At the ML-r2SCAN+rVV10 with HSE06 band edges level, cubic CdF2 (111) on a C-type Lu2O3 (110) substrate shows a valence band offset ΔE_v (positive if lower in Lu2O3) of -2.47 eV.

At the ML-r2SCAN+rVV10 with HSE06 band edges level, C2/c SrGa4O7(001) on R-3m KErTe2(10-14) (remark: 4f levels left out) shows a valence band offset ΔE_v (positive if lower in KErTe2) of -2.93 eV.

According to ML-r2SCAN+rVV10 with HSE06 band edges, trigonal CaMg2Sb2 (0001) on a Cu2CoSnS4 (100) [I-4] substrate has a valence band offset ΔE_v (positive if lower in Cu2CoSnS4) of 0.88 eV.

According to ML-r2SCAN+rVV10 with HSE06 band edges, rhombohedral Al2O3 (01-12) on a chalcopyrite AgAlTe2 (103) substrate has a valence band offset ΔE_v (positive if lower in AgAlTe2) of -3.50 eV.

At the ML-r2SCAN+rVV10 with HSE06 band edges level, orthorhombic SiSe2 (110) on a trirutile MgSb2O6 (001) substrate, coincidence cell 2 shows a valence band offset ΔE_v (positive if lower in MgSb2O6) of 0.69 eV.

According to ML-r2SCAN+rVV10 with HSE06 band edges, Fm-3m CrN(100) on F-43m AlP(100) has a valence band offset ΔE_v (positive if lower in AlP) of -0.06 eV.

According to ML-r2SCAN+rVV10 with HSE06 band edges, cubic CaSe (100) on a tetragonal HgCdTe2 (100) [zincblende (110)] substrate has a valence band offset ΔE_v (positive if lower in HgCdTe2) of -0.67 eV.

According to ML-r2SCAN+rVV10 with HSE06 band edges, tetragonal BaCu2O2 (001) on a cubic GaAs (110) substrate has a valence band offset ΔE_v (positive if lower in GaAs) of -0.23 eV.

According to ML-r2SCAN+rVV10 with HSE06 band edges, cubic C (110) on a cubic GaAs (110) substrate has a valence band offset ΔE_v (positive if lower in GaAs) of -0.12 eV.

According to ML-r2SCAN+rVV10 with HSE06 band edges, rhombohedral BaTiF6 (10-10) on an orthorhombic AlInN2 (100) [wurtzite (11-20)] substrate has a valence band offset ΔE_v (positive if lower in AlInN2) of -4.91 eV.

According to ML-r2SCAN+rVV10 with HSE06 band edges, tetragonal ZnGa2Se4 (100) on a cubic RuSi (110) substrate, coincidence cell 4 has a valence band offset ΔE_v (positive if lower in RuSi) of -0.92 eV.

According to ML-r2SCAN+rVV10 with HSE06 band edges, tetragonal SnO2 (100) on an anti-K2NiF4-type Ca4Bi2O (001) substrate has a valence band offset ΔE_v (positive if lower in Ca4Bi2O) of -3.68 eV.